Estimates, from a fitted model

For each compound: ML-estimated microhardness [gigapascals]; ML-estimated Debye temperature [kelvin]; ML-estimated volume per atom [Å³ per atom]; ML-estimated bulk modulus K [gigapascals]
YP₂N₂ | 11.0 530 14.0 116
Lu-Zr-Rh compound LuZrRh₃ | 4.96 302 16.9 172
neodymium rhodium carbide (NdRh₃C) | 4.03 310 14.5 181
Mg3Cu6Ge5Te3Se13 | 2.57 231 24 51
titanium vanadium carbide (Ti₀.₈₄V₀.₁₆C) | 31.8 907 10.2 247
yttrium neodymium aluminum oxide (Y₂.₉₈₅Nd₀.₀₁₅Al₅O₁₂) | 16.6 732 10.8 187
cubic Y-Cu compound YCu₃ [Pm3̄m] | 3.56 267 16.3 89
hexagonal lanthanum zirconium telluride (LaZr₂Te) [P6₃/mmc] | 3.48 215 26 73
AuScMnPdPt | 3.81 260 16.3 149
Pd1.4Mn1.6Ag | 2.77 274 15.8 110
Hf-Pt compound HfPt₂ | 4.13 243 16.8 209
Nb3C2N | 19.3 696 10.9 308
praseodymium platinum sulfide (PrPtS₃) | 3.48 279 20 98
CaBe(TeO₃)₂ | 4.62 312 14.8 41.6
Y₃Si₉Ni₁₂W | 9.2 468 13.5 160
BaGd2O4 | 6.2 345 16.2 106
Ge₄Mg₅ | 3.77 370 21 55
Eu3Al0.5Ga4.5O12 | 11.5 467 12.1 162
CaScCu0.97Ag0.03S3 | 2.99 352 19.1 69
Mg-Bi compound MgBi | 1.02 159 29 35.3
AgHgS₃Sb | 1.06 155 23 30.5
tantalum boride (TaB₁₂) | 27.6 861 7.5 254
tetragonal NaAg₂AsO₄ [I4̄2d] | 2.30 218 14.2 67
Zr-Co-Ca compound Zr₃Co₀.₉Ca₀.₁ | 5.4 271 20 97
Ta2SnIr | 6.1 215 17.6 215
tantalum tungsten carbide (Ta₀.₉₃W₀.₀₇C) | 18.7 583 11.0 352
NaMoS2 | 3.32 395 17.3 82
chromium bromide (Cr₂Br) | 2.64 250 17.9 46.1
Co0.99Ni0.01S2 | 8.0 459 14.3 94
Al-Zr compound Al₁₂Zr | 3.47 451 17.3 82
TbCuC2 [Amm2] | 8.6 451 13.1 133
Hf-Cu-Au compound Hf₅CuAu₃ | 4.49 239 18.9 150